Learned estimates of DFT results (not first-principles results).

Calculations on PrPdZn (Pnma) with ML-r2SCAN yield a compression modulus of 85 GPa.